# Properties predicted by machine learning for real and hypothetical materials (not simulated directly)

With ML-r²SCAN, we obtain for Sr4Sn2Br3O3F3 [P312] (at 300 K) an isotopically pure lattice thermal conductivity of 1.55 W m⁻¹ K⁻¹.
Calculations on NiAs₂O₆ [P-31m] (temp. 300 K) with ML-r2SCAN+U yield an isotopically pure lattice thermal conductivity of 22.8 W m⁻¹ K⁻¹.